| formula | functional | remark | dielectric constant κ (static) |
|---|---|---|---|
| amorphous Ta0.54Bi0.39Ti0.07O2.075 | ML-r2SCAN | a learned potential made the glass | 24.6 |
| amorphous Mg0.51Ta0.49O1.735 | ML-r2SCAN | a learned potential made the glass | 15.3 |
| amorphous Zr55Ti26Si13Nb6 oxide | ML-r2SCAN | a learned potential made the glass | 20.9 |
| amorphous As3Se85S12 | ML-r2SCAN | a learned potential made the glass | 7.7 |
| amorphous NbSiOxNy (Nb:Si = 84:16, O:N = 83:17) | ML-r2SCAN | a learned potential made the glass | 21.6 |
| amorphous In0.53Sn0.18W0.15Zn0.14O1.745 | ML-r2SCAN | a learned potential made the glass | 16.3 |
| 66.7SiO<sub>2</sub>–18.7Al<sub>2</sub>O<sub>3</sub>–14.7P<sub>2</sub>O<sub>5</sub> glass (mol%) | ML-r2SCAN | a learned potential made the glass | 4.37 |
| amorphous Ta0.92B0.08O2.42 | ML-r2SCAN | a learned potential made the glass | 18.0 |
| amorphous Ba62Y38 oxide | ML-r2SCAN | a learned potential made the glass | 17.2 |
| amorphous Ge0.19Si0.15Sb0.23Se0.43 | ML-r2SCAN | a learned potential made the glass | 15.9 |
| amorphous YAlOxNy (Y:Al = 85:15, O:N = 50:50) | ML-r2SCAN | a learned potential made the glass | 20.0 |
| amorphous Zr0.56Si0.23Y0.21O1.895 | ML-r2SCAN | a learned potential made the glass | 17.2 |
| amorphous Ge0.35Ga0.34Hf0.31O1.83 | ML-r2SCAN | a learned potential made the glass | 11.9 |
| amorphous Hf0.81Si0.12Bi0.07O1.965 | ML-r2SCAN | a learned potential made the glass | 17.4 |
| amorphous Zr0.58Si0.24Nb0.18O2.09 | ML-r2SCAN | a learned potential made the glass | 16.8 |
| amorphous Si40Mg35Ti20B5 oxide | ML-r2SCAN | a learned potential made the glass | 8.8 |